ML estimates for possibly hypothetical materials (not first-principles results):

When monolayer h-BN on NiSi2(110) is calculated with ML-r²SCAN+rVV10 with HSE06 band edges (remark: this method failed a lab check), the Φ_Bn is 3.4 eV.

When single-layer TiS₃ contacted by ZrN(100) is calculated with ML-r²SCAN+rVV10 with HSE06 band edges (remark: this method failed a lab check), the Φ_Bn is 0.1 eV.

When single-layer ZrS₂ contacted by Mg(0001) is calculated with ML-r²SCAN+rVV10 with HSE06 band edges (remark: this method failed a lab check), the Φ_Bn is 0.3 eV.

When single-layer SnS₂ contacted by Sn(101) is calculated with ML-r²SCAN+rVV10 with HSE06 band edges (remark: this method failed a lab check), the Φ_Bn is 0.2 eV.

When single-layer InSe contacted by PdBi₂ is calculated with ML-r²SCAN+rVV10 with HSE06 band edges (remark: this method failed a lab check), the Φ_Bn is 0.1 eV.

When monolayer HfSe2 on Bi(0001) is calculated with ML-r²SCAN+rVV10 with HSE06 band edges (remark: this method failed a lab check), the Φ_Bn is 0.2 eV.

We ran ML-r²SCAN+rVV10 with HSE06 band edges on monolayer BiOCl on PtTe (remark: this method failed a lab check) and found that its Φ_Bn is 0.1 eV.

We ran ML-r²SCAN+rVV10 with HSE06 band edges on single-layer PbI₂ contacted by Pb(111) (remark: this method failed a lab check) and found that its Φ_Bn is -0.3 eV.

We ran ML-r²SCAN+rVV10 with HSE06 band edges on single-layer MoSSe (Se side down) contacted by RuAl(110) (remark: this method failed a lab check) and found that its Φ_Bn is 0.9 eV.

When single-layer Bi₂Te₃ contacted by Bi(011̄2) is calculated with ML-r²SCAN+rVV10 with HSE06 band edges (remark: this method failed a lab check), the Φ_Bn is -0.7 eV.

We ran ML-r²SCAN+rVV10 with HSE06 band edges on monolayer PbI2 on ZrSiSe (remark: this method failed a lab check) and found that its Φ_Bn is 0.7 eV.

When single-layer SnS contacted by Ru(101̄0) is calculated with ML-r²SCAN+rVV10 with HSE06 band edges (remark: this method failed a lab check), the Φ_Bn is 0.5 eV.

We ran ML-r²SCAN+rVV10 with HSE06 band edges on single-layer WSe₂ contacted by Hf(0001) (remark: this method failed a lab check) and found that its Φ_Bn is 0.7 eV.

We ran ML-r²SCAN+rVV10 with HSE06 band edges on single-layer GaS contacted by VTe₂ (remark: this method failed a lab check) and found that its Φ_Bn is 1.2 eV.

We ran ML-r²SCAN+rVV10 with HSE06 band edges on monolayer HfSe2 on ZrC(100) (remark: this method failed a lab check) and found that its Φ_Bn is 0.2 eV.

When monolayer ZrSe2 on Ti(11-20) is calculated with ML-r²SCAN+rVV10 with HSE06 band edges (remark: this method failed a lab check), the Φ_Bn is 0.5 eV.